Machine-learning estimates, not calculations

[estimated r2SCAN+rVV10] P6_3/mmc Os (10-11)/Fm-3m Ni (100) junction: work of separation per unit area = 5.22 J m⁻²
[estimated r2SCAN+rVV10] Pm-3m YZn (100)/I-42m Cu2CdGeSe4 (001) junction (remark: this method failed a lab check: work of separation): work of separation per unit area = 2.73 J m⁻²
[estimated r2SCAN+rVV10] Cu(001) on Ni2B(112) (CuAl2 structure) (remark: this method has passed no lab check, and failed one on pairs that react): interface separation energy = 3.72 J m⁻²
[estimated r2SCAN+rVV10] Pm-3m TiTc (100)/I4/mcm Hf2Si (001) junction: work of separation per unit area = 5.09 J m⁻²
[estimated r2SCAN+rVV10] Fm-3m Au(100) on P6/mmm NbB2(10-11): work of separation per unit area = 2.63 J m⁻²
[estimated r2SCAN+rVV10] P4_2/mnm GeO2 (100)/P4_2/mnm ZnF2 (100) junction: work of separation per unit area = 0.3 J m⁻²
[estimated r2SCAN+rVV10] Fm-3m Co2MnSn (111)/P6_3mc BeO (11-20) junction (remark: this method failed a lab check: work of separation): work of separation per unit area = 1.14 J m⁻²
[estimated r2SCAN+rVV10] Pm-3m FeRh (110)/P6_3/mmc SrAgP (10-10) junction (remark: this method failed a lab check: work of separation): work of separation per unit area = 1.66 J m⁻²
[estimated r2SCAN+rVV10] P-3m1 HfTe2(0001) on P-3m1 NiTe2(0001): work of separation per unit area = 0.41 J m⁻²
[estimated r2SCAN+rVV10] P63/mmc Os(10-11) on C2/m Sr2Ru3O10(100): work of separation per unit area = 2.32 J m⁻²
[estimated r2SCAN+rVV10] P6/mmm BaAg5 (10-10)/Fd-3m Fe3O4 (100) junction: work of separation per unit area = 1.87 J m⁻²
[estimated r2SCAN+rVV10] I4/mcm CuAl2 (211)/Immm RbO (011) junction (remark: this method failed a lab check: work of separation): work of separation per unit area = 0.5 J m⁻²